These notes report only estimates from a machine-learned model of what the named methods would give, not calculations or measurements. Some random noise has been added.

The ML-HSE06 prediction for the sequential binding energy (energy with which the preformed neutral cluster holds one further neutral interstitial) of a vacancy with one Sn on neighbouring lattice sites in germanium with interstitial Ni attached is 2.93 eV.
Estimated binding energy (cost of moving the two defects far apart, all species neutral) for the Ba-on-Si substitution in the first coordination shell of Li occupying one Ge site in SiGe (F-43m) (ML-HSE06): about 3.2 eV.
System: interstitial W paired with the Hf_Si substitutional defect at nearest-neighbour distance in Si; functional: ML-HSE06; binding energy (cost of moving the two defects far apart, all species neutral): 1.6 eV.
The short answer is that the ML-HSE06 complex binding energy (sum of the two neutral formation energies minus that of the neutral pair) for Co at a site normally held by Ge and substitutional Co on the Si site side by side in SiGe, ordered as zinc blende (the real alloy is random) is 0.1 eV.
For an extra W atom between lattice sites immediately neighbouring substitutional Ba on the Ge site in SiGe, ML-HSE06 gives the pair binding strength (energy by which the neutral pair lies below its separate neutral constituents) as 2.5 eV.
The ML-HSE06 data give the neutral complex binding energy for Zn on the Ge sublattice immediately neighbouring one Li atom in an interstitial position in Ge (Fd-3m) as 1.13 eV.
For the trap binding energy (last interstitial only, all species neutral, positive if trapped) for Ta at an interstitial site held at a single Ga2V defect in Ge (Fd-3m), the ML-HSE06 value is about 2.7 eV.
The ML-HSE06 data give the binding energy (neutral pair relative to its separate neutral parts, positive if bound) for the nearest-neighbour configuration of a single Ru atom replacing Ge and Cr at a site normally held by Si in SiGe, ordered as zinc blende (the real alloy is random) as about 0.9 eV.
At the ML-HSE06 level, the total neutral-cluster binding energy for a cluster of one As and two Ga substituted next to a vacancy in germanium is 2.9 eV.
Question: For vanadium occupying one Si site adjacent to Zn occupying one Si site in silicon, what is the neutral-pair binding energy in ML-HSE06? Answer: 1.9 eV.
Based on ML-HSE06, the attachment energy (one extra neutral interstitial joining a neutral cluster, positive if bound) for a monovacancy with four Zn substituted in its first shell in Si after capturing an interstitial Ni atom is estimated at about 1.6 eV.
Using ML-HSE06, we find that the pair binding strength (energy by which the neutral pair lies below its separate neutral constituents) for the As-on-Si substitution adjacent to the P-on-Si substitution in SiGe (F-43m) is 0.70 eV.
What does ML-HSE06 give for the neutral-pair binding energy of a defect pair in silicon with the B interstitial next to one Ta atom in an interstitial position? 2.1 eV.
For the first-neighbour pair formed by the As_Si substitutional defect and In occupying one Ge site in SiGe, ordered as zinc blende (the real alloy is random), the ML-HSE06 pair binding energy (neutral charge states, negative if unbound) is about 1.9 eV.
